Sb2S3 (diantimony trisulfide) (space group R-3m), vacancy-mediated antimony self-diffusion, ion charge: 3, path: the easiest / ML-HSE06 on a learned potential's paths / activation energy for migration 0.76 eV
Ti7ZrO16 (space group P1), O migration by the vacancy mechanism, charge: -2, path: the easiest / ML-HSE06 on a learned potential's paths / activation energy for migration 0.81 eV
La3NiAlSe7 (space group P63), vacancy-mediated nickel self-diffusion, ion charge: 2, path: the easiest / ML-r2SCAN on a learned potential's paths / activation energy for migration 0.81 eV
Ni3GeO (space group Pnma), Ni(i) migration, ion charge: 2, path: the easiest / ML-r2SCAN+rVV10 on a learned potential's paths / activation energy for migration 0.55 eV
hexagonal perovskite Ba5Ta4O15, vacancy-mediated oxygen self-diffusion, ion charge: -2, path: the easiest / ML-HSE06 on a learned potential's paths / activation energy for migration 1.23 eV
Pa3Tc2RhSn3 (space group Pmmm), vacancy-mediated rhodium self-diffusion, path: the easiest / ML-r2SCAN on a learned potential's paths / activation energy for migration 2.05 eV
Ca3Al2Cr3O12 (space group Ia-3d), Cr migration by the vacancy mechanism, charge: 2, path: the easiest / ML-HSE06 on a learned potential's paths / activation energy for migration 2.47 eV
Tb5O4(SeO3)2Au3 (space group C2/m), vacancy-mediated gold self-diffusion, ion charge: -1, path: the easiest / ML-r2SCAN on a learned potential's paths / activation energy for migration 1.23 eV
LiMn3F7 (space group Cmcm), F migration by the interstitial mechanism, charge: -1, path: the easiest / ML-r2SCAN on a learned potential's paths / activation energy for migration 0.15 eV
Bi2OS2 (space group P4/nmm), vacancy-mediated oxygen self-diffusion, ion charge: -2, path: the easiest / ML-r2SCAN+rVV10 on a learned potential's paths / activation energy for migration 0.47 eV
Na2In7CuAs8 (space group P63), In(i) migration, ion charge: 3, path: the easiest / ML-r2SCAN+rVV10 on a learned potential's paths / activation energy for migration 0.61 eV
Sr2SnO4 (distrontium stannate) (space group Imma), vacancy-mediated strontium self-diffusion, ion charge: 2, path: the easiest / ML-HSE06 on a learned potential's paths / activation energy for migration 0.73 eV